Estimated by a model fitted to DFT

At the ML-predicted r²SCAN+rVV10 level, V3Sb(110)/Rh(111) shows a work per unit area to separate the interface into two free surfaces of 6 J m-2.
According to ML-predicted r²SCAN+rVV10, NiB(010)/YPt3(111) has a work per unit area to separate the interface into two free surfaces of 3 J m-2.
According to ML-predicted r²SCAN+rVV10, Pmmn Cu3Ge(100) on P63mc ZnO(10-10) (remark: this method failed a lab check: work of separation) has a work per unit area to separate the interface into two free surfaces of 1.3 J m-2.
According to ML-predicted r²SCAN+rVV10, Mo5Si3(110)/ZrNi3(10-11) has a work per unit area to separate the interface into two free surfaces of 4.9 J m-2.
According to ML-predicted r²SCAN+rVV10, La(001) in contact with sinoite-structured Si2N2O(010) (remark: this method failed its lab check) has a reversible work per unit area to separate the interface into two free surfaces of 2.7 J m-2.
At the ML-predicted r²SCAN+rVV10 level, Cu2CdGeTe4(001)/LiF(100) shows a work per unit area to separate the interface into two free surfaces of 0.2 J m-2.
At the ML-predicted r²SCAN+rVV10 level, P63/mmc Ho(0001) on I4/mmm Ba4Sb2O(101) (remark: this method failed a lab check: work of separation) shows a work per unit area to separate the interface into two free surfaces of 1.2 J m-2.
At the ML-predicted r²SCAN+rVV10 level, Fm-3m Pd(100) on Fm-3m Al(111) shows a work per unit area to separate the interface into two free surfaces of 4.7 J m-2.
At the ML-predicted r²SCAN+rVV10 level, TiAl(101) in contact with rock salt-structured LiF(110) (remark: this method failed a lab check: a work of adhesion's change between two substrates) shows a reversible work per unit area to separate the interface into two free surfaces of 0.7 J m-2.
According to ML-predicted r²SCAN+rVV10, Fd-3m HfW2(100) on I-4 ZnGa2Se4(001) (remark: this method failed a lab check: work of separation) has a work per unit area to separate the interface into two free surfaces of 3.9 J m-2.
According to ML-predicted r²SCAN+rVV10, NiSb2(110)/SrTl(110) has a work per unit area to separate the interface into two free surfaces of 1.6 J m-2.
At the ML-predicted r²SCAN+rVV10 level, YB4(001)/LiC(011) (remark: this method failed a lab check: work of separation) shows a work per unit area to separate the interface into two free surfaces of 2.3 J m-2.
At the ML-predicted r²SCAN+rVV10 level, cubic GeTe(100)/Sr2In2O5(100) shows a work per unit area to separate the interface into two free surfaces of 1.8 J m-2.
At the ML-predicted r²SCAN+rVV10 level, HfSi2(001)/ErAs(100) shows a work per unit area to separate the interface into two free surfaces of 1.4 J m-2.
According to ML-predicted r²SCAN+rVV10, ZnTe(110)/InTaO4(110) has a work per unit area to separate the interface into two free surfaces of 0.5 J m-2.
At the ML-predicted r²SCAN+rVV10 level, Ni(100)/Cu3Au(100) shows a work per unit area to separate the interface into two free surfaces of 4 J m-2.